Estimates from a network trained on simulations for materials that may not exist (not simulated directly).

Sc₁₂Zr₁₀MgSr (Pmn2₁, No. 31) by ML-DFT (r2SCAN) -> elastic modulus c66 33.6 GPa
Cu₂Si₁₂Ni₁₀Rh₃Au₅ (I4/mmm, No. 139) by ML-DFT (r2SCAN) -> rms electron group velocity at E_F 5.60 ×10⁵ m/s
In2RuAuN (P4/mmm) by ML-DFT (r2SCAN) -> SOC-corrected formation energy -0.09 eV per atom
Hf3Nb3GeSi2 (P-62m) by ML-DFT (r2SCAN) -> cohesion energy 6.44 eV per atom
TiSe₂(0001)/MoB₂(10-11) stack, lattice match 3 by ML-r2SCAN+rVV10 -> shortest interfacial contact distance 2.24 angstrom
Al₀.₀₆₂₅Ga₀.₉₃₇₅As/Al₀.₆₈₇₅Ga₀.₃₁₂₅As₀.₇₅Sb₀.₂₅ heterojunction, pseudomorphic on InP(001) by ML-HSE06+SOC -> predicted E_g(Al₀.₀₆₂₅Ga₀.₉₃₇₅As) 0.72 eV
InSc₂Na₃O₆ (P2/m, No. 10) by ML-DFT (r2SCAN) -> Debye-averaged speed of sound 4.48 km/s
In₁₀Pb₆S₂₁ (C2/m, No. 12) by ML-r2SCAN+SOC -> spin-splitting parameter α of the valence band 0.0000 eV Å